Estimates, from a fitted model

For each compound: ML-estimated Debye temperature θ_D [kelvin]; ML-estimated formation enthalpy [eV/atom]
Hf2Ag3Tm3Ge5 280 -0.67
CeIn2BRu2 280 -0.48
MgO2 820 -2.08
B6Nd3Ru8 330 -0.44
SrAlC3 470 -0.14
HoInNi2 280 -0.46
BaCdSiSe4 190 -1.20
Zr2Ni0.3Fe0.7 [I4/mcm] 250 -0.24
Ba0.7Eu0.3Ge3Pt 250 -0.66
Co7N3 450 0.02
DyPdP 290 -1.37
Te(GeRh)2 290 -0.48
Re7Y3 [I-43m] 240 -0.17
Ca2ZnSbAs 290 -0.96
Sn2AsPd 230 -0.37
Ca3Ga2As4 290 -0.94
YRh4Si4 460 -0.96
Ti3Pd 350 -0.39
AsF10SN3O2 190 -1.40
V7NiCl4 330 -0.79
Ba0.89Ir3.2Pd0.8P12 400 -0.72
KLa3CdCl12 210 -2.48
LaAsFeO0.97F0.03 320 -2.01
MnGaAg 270 -0.10